Machine-learning estimates, not calculations

[surrogate hybrid DFT (HSE06)] beta-Ga2O3 (C2/m), As on O's site next to In on Ga's site: binding energy of the complex (isolated defects minus complex) for Fermi level at the host's own trapped hole's level = -0.15 eV
[ML-predicted hybrid DFT (HSE06)] diamond cubic Si (Fd-3m), C on Si's site next to interstitial Be: binding energy of the complex (isolated defects minus complex) for C_Si^0 + Be_i^+ ⇌ (C_Si–Be_i)^+ = 0.37 eV
[estimated hybrid DFT (HSE06)] C (Fd-3m), interstitial Ni next to interstitial vanadium (V, which isn't a vacancy): binding energy of the complex (isolated defects minus complex) for Ni_i^0 + vanadium_i^0 ⇌ (Ni_i–vanadium_i)^0 = 2.38 eV
[estimated hybrid DFT (HSE06)] HfZrO4 (Pc), C on O's site next to interstitial Co, an ordered alloy: binding energy of the complex (isolated defects minus complex) for C_O^2- + Co_i^- ⇌ (C_O–Co_i)^3- = 0.33 eV
[estimated hybrid DFT (HSE06)] aluminum nitride, S_N–Fe_Al center: binding energy of the complex (isolated defects minus complex) for Fe_Al^- + S_N^0 ⇌ (Fe_Al–S_N)^- = 0.93 eV
[surrogate hybrid DFT (HSE06)] monoclinic hafnium oxide, Cu_i–V_O center: binding energy of the complex (isolated defects minus complex) for V_O^- + Cu_i^- ⇌ (V_O–Cu_i)^2- = 1.42 eV
[ML-hybrid DFT (HSE06)] theta-alumina, Zn_Al–Ti_Al center: binding energy of the complex (isolated defects minus complex) for Ti_Al^+ + Zn_Al^0 ⇌ (Ti_Al–Zn_Al)^+ = 0.16 eV
[ML-hybrid DFT (HSE06)] h-BN (P63/mmc), Ag on B's site next to Mo on B's site: binding energy of the complex (isolated defects minus complex) for Ag_B^2- + Mo_B^0 ⇌ (Ag_B–Mo_B)^2- = 0.94 eV
[ML-estimated hybrid DFT (HSE06)] α-quartz SiO2 (P3221), C on O's site next to interstitial Cr: binding energy of the complex (isolated defects minus complex) for neutral defects = 3.69 eV
[ML-predicted hybrid DFT (HSE06)] bixbyite indium oxide, Ge_In–As_In center: binding energy of the complex (isolated defects minus complex) for neutral defects = 0.17 eV
[ML-predicted hybrid DFT (HSE06)] gallium nitride, Li_i–Sn_Ga center: binding energy of the complex (isolated defects minus complex) for Fermi level in the middle of the gap = -0.45 eV
[surrogate hybrid DFT (HSE06)] InGaZnO4 (P2/m), Ga on Zn's site next to Ti on Ga's site, an ordered alloy: binding energy of the complex (isolated defects minus complex) for Fermi level at the valence band maximum = -0.32 eV
[ML-predicted hybrid DFT (HSE06)] zinc-blende ZnSe (F-43m), interstitial Na next to interstitial Ni: binding energy of the complex (isolated defects minus complex) for Na_i^+ + Ni_i^2+ ⇌ (Na_i–Ni_i)^3+ = -0.69 eV
[ML-predicted hybrid DFT (HSE06)] magnesium oxide, Cr_i–V_O center: binding energy of the complex (isolated defects minus complex) for V_O^+ + Cr_i^2+ ⇌ (V_O–Cr_i)^3+ = -0.09 eV
[surrogate hybrid DFT (HSE06)] 3C-silicon carbide, V_C–Sn_C center: binding energy of the complex (isolated defects minus complex) for neutral defects = 2.36 eV
[estimated hybrid DFT (HSE06)] HfSiO4 (I41/amd), C on Hf's site next to Na on Hf's site: binding energy of the complex (isolated defects minus complex) for C_Hf^0 + Na_Hf^- ⇌ (C_Hf–Na_Hf)^- = 1.52 eV